# Neural-network predictions for materials that may not exist (not first-principles results)

Calculations on the MgEr/AlN (10-10) contact with ML-r²SCAN with HSE06 band edges (remark: this method failed a lab check; 4f levels left out) yield a Schottky barrier to the conduction band of 2.47 eV.
With ML-r²SCAN with HSE06 band edges, we obtain for the YRh/Si (111) contact (remark: this method failed a lab check) a Schottky barrier to the conduction band of 0.34 eV.
Calculations on Ti3Cu4 on InAs(110) with ML-r²SCAN with HSE06 band edges (remark: this method failed a lab check) yield a Schottky barrier to the conduction band of -0.52 eV.
Calculations on the Sc/6H-SiC (000-1) contact with ML-r²SCAN with HSE06 band edges (remark: this method failed a lab check) yield a Schottky barrier to the conduction band of 0.82 eV.
Calculations on ZrNi3 on BAs(001) with ML-r²SCAN with HSE06 band edges (remark: this method failed a lab check) yield a Schottky barrier to the conduction band of 1.25 eV.
Calculations on the ZrOs<sub>2</sub>/Ge (110) contact with ML-r²SCAN with HSE06 band edges (remark: this method failed a lab check) yield a Schottky barrier to the conduction band of 0.45 eV.
With ML-r²SCAN with HSE06 band edges, we obtain for Mg3La on InGaAs2(001) (remark: this method failed a lab check) a Schottky barrier to the conduction band of -0.38 eV.
Calculations on NbCrN on AlAs(001) with ML-r²SCAN with HSE06 band edges (remark: this method failed a lab check) yield a Schottky barrier to the conduction band of 0.86 eV.
Calculations on the YPb<sub>2</sub>/Si (110) contact with ML-r²SCAN with HSE06 band edges (remark: this method failed a lab check) yield a Schottky barrier to the conduction band of 0.48 eV.
With ML-r²SCAN with HSE06 band edges, we obtain for HfNi2Si2 on GaP(110) (remark: this method failed a lab check) a Schottky barrier to the conduction band of 1.19 eV.
Calculations on the Os/AlN (0001) contact with ML-r²SCAN with HSE06 band edges (remark: this method failed a lab check) yield a Schottky barrier to the conduction band of 3.40 eV.
Calculations on CoPt on AlGaN2(000-1) with ML-r²SCAN with HSE06 band edges (remark: this method failed a lab check) yield a Schottky barrier to the conduction band of 2.20 eV.
Calculations on the Ta<sub>2</sub>B/6H-SiC (000-1) contact with ML-r²SCAN with HSE06 band edges (remark: this method failed a lab check) yield a Schottky barrier to the conduction band of 1.06 eV.
With ML-r²SCAN with HSE06 band edges, we obtain for the ScRu/AlGaN<sub>2</sub> (000-1) contact (remark: this method failed a lab check) a Schottky barrier to the conduction band of 1.61 eV.
Calculations on the PtSi/GaN (0001) contact with ML-r²SCAN with HSE06 band edges (remark: this method failed a lab check) yield a Schottky barrier to the conduction band of 1.06 eV.
With ML-r²SCAN with HSE06 band edges, we obtain for WNi4 on 6H-SiC(000-1) (remark: this method failed a lab check) a Schottky barrier to the conduction band of 1.13 eV.
With ML-r²SCAN with HSE06 band edges, we obtain for the ZrZn<sub>2</sub>/diamond (110) contact (remark: this method failed a lab check) a Schottky barrier to the conduction band of 4.23 eV.
With ML-r²SCAN with HSE06 band edges, we obtain for the Sc<sub>5</sub>Si<sub>3</sub>/Si (001) contact, with Zn segregated at the interface (remark: this method failed a lab check) a Schottky barrier to the conduction band of 0.19 eV.
With ML-r²SCAN with HSE06 band edges, we obtain for the TaS<sub>2</sub>/Si (111) contact, with Ti segregated at the interface (remark: this method failed a lab check) a Schottky barrier to the conduction band of 0.18 eV.
Calculations on the CrB<sub>2</sub>/Si (110) contact with ML-r²SCAN with HSE06 band edges (remark: this method failed a lab check) yield a Schottky barrier to the conduction band of 0.51 eV.
With ML-r²SCAN with HSE06 band edges, we obtain for the PtZn/AlAs (110) contact (remark: this method failed a lab check) a Schottky barrier to the conduction band of 0.92 eV.
With ML-r²SCAN with HSE06 band edges, we obtain for TaIr on Ge(001) (remark: this method failed a lab check) a Schottky barrier to the conduction band of 0.53 eV.
With ML-r²SCAN with HSE06 band edges, we obtain for the AuIn<sub>2</sub>/Ge (110) contact (remark: this method failed a lab check) a Schottky barrier to the conduction band of 0.68 eV.
With ML-r²SCAN with HSE06 band edges, we obtain for TiAl on AlN(000-1) (remark: this method failed a lab check) a Schottky barrier to the conduction band of 1.19 eV.